Learned estimates of DFT results (not calculations)

ML-DFT-r2SCAN gives Ru2B3 on 4H-SiC(000-1) an interface energy per unit area of 1.18 J/m^2.
ML-DFT-r2SCAN gives amorphous Si49Ti42Al9 oxide (remark: a learned potential made the glass) an E_form of -2.96 eV atom⁻¹.
ML-r²SCAN+rVV10 gives glassy S-As-Ga (37 at.% As and 6 at.% Ga, balance S) (remark: a learned potential made the glass) a volumetric mass density of 3.24 g/cm³.
ML-r²SCAN+rVV10 gives cubic ZrRu (110) covered by hexagonal Ti₂AlC (0001) (remark: this method failed a lab check) a W_sep of 4.40 J/m^2.